We used a machine-learned model to estimate what the named method would give for every value below; these are not calculations or measurements. Some random noise has been added.

At the ML-r²SCAN level, the relaxed separation work for NbB(010) coated with W(110), with a sheet density of 6.0e14 chlorine atoms per cm² at the boundary (remark: not checked against measurements) is 0.19 J/m².
If you need the complex binding energy (positive = bound) for neutral pair from neutral constituents for a vanadium interstitial adjacent to substitutional vanadium on the Zn site in zinc-blende ZnS (F-43m), ML-HSE06 gives 3.0 eV.
ML-HSE06 | the vacancy-centred Be2V cluster in diamond cubic elemental silicon after capturing interstitial cobalt | interstitial trapping energy (energy before capture minus energy after, neutral charge states throughout) | 2.1 eV
Using ML-HSE06, we find that the association energy (neutral defects, positive if bound) for a niobium dopant on a germanium site paired with a nitrogen dopant on a silicon site in zincblende SiGe (atomically ordered alloy) is 2.5 eV.
At the ML-r²SCAN+rVV10 level, the work of separation after relaxation for the Au(111)/SrMoO4(001) stack with a sheet density of 1.3e15 boron atoms per cm² between the layers (remark: this method failed a lab check: a work of adhesion's change between two substrates) is 0.80 J/m².
Evaluating the bulk-to-interface segregation energy for a substitutional boron atom at an interface site in the ZrPt3 (relaxed from COD 1522858)/Si(111) stack (remark: an idealized interface) with ML-r²SCAN gives 0.0 eV.
For reference, the ML-HSE06 E_b for neutral defects (energy released on pairing) for a pair made of a Fe interstitial and an Al interstitial in zircon-type HfSiO₄ is 0.1 eV.
